Estimates, from a fitted model

Columns: ML-estimated linear thermal expansion coefficient [10⁻⁶/K]; ML-estimated volume per atom [Å³/atom]; ML-estimated enthalpy of formation [eV atom⁻¹]; ML-estimated highest zone-centre phonon frequency [THz]; ML-estimated bulk modulus [GPa]
Fe2Sb: 21.4 15.4 0.02 7.59 105
Fe3N2: 14.4 9.6 -0.16 19.9 194
LaCo2Pt2: 11.6 17.1 -0.53 7.39 135
cobalt(II) telluride: 14.1 17.9 -0.20 7.06 81
IH2 (I4/mmm, no. 139): 35.5 23 -0.03 70.9 6.4
Fe2C0.204N0.5724O0.0636: 15.3 10.1 -0.08 24.2 180
NaH3SeO5: 27.8 11.6 -1.2 74.3 24.9
Hf0.56Ta0.44N0.94 (Fm-3m, no. 225): 7.8 11.1 -1.6 16.9 298
Tl0.89Sc0.11 (P63/mmc, no. 194): 27.8 27 -0.07 3.94 39.7
Ga2NiSe4: 11.9 22 -0.66 9.27 39.1
CuH2 (P42/mnm, no. 136): 19.4 7.5 0.13 55.1 62
CsSb4AsPdO14: 7.8 14.6 -1.5 27.6 94
ZrZnSb2: 11.6 24 -0.53 6.43 74
KTm(WO4)2: 10.3 13.0 -2.7 28.0 111
RbGaO2: 13.9 16.4 -2.1 22.2 74
HfTiF6: -0.4 17.0 -3.7 19.1 60
LiZn2: 30.4 15.0 -0.19 9.01 52
Ga5Ni6: 14.3 12.6 -0.41 8.75 149
Ba2Gd2B4O11: 11.5 12.9 -3.2 39.3 94
Eu2F6Fe (Fm-3m, no. 225): 15.5 14.6 -3.6 13.1 71
chlorine pentafluoride: 44.0 15.0 -0.71 26.3 8.1
YBe3N3: 8.1 9.1 -1.4 30.2 165
Ta3Ge: 6.5 17.1 -0.24 6.13 200
Ga4SiC4: 8.3 12.4 0.07 26.0 155
Fe4GeO4: 11.2 11.2 -1.4 19.7 137
Al5Si2.97Ge0.03: 14.2 17.8 -0.04 11.6 79
Ti8Co8Si14Mn3Ge3: 10.2 13.0 -0.63 14.2 174
Al4Sb3P: 4.5 27 -0.36 12.1 64
In0.87B0.13N: 5.4 13.9 -0.16 26.5 147
Hf0.8Zr0.2O2: 6.8 11.4 -3.9 23.3 189
Ti0.85Nb0.15: 8.8 17.6 0.00 7.94 107
Gd1.4Sc0.6Se3: 13.1 25 -2.0 7.31 70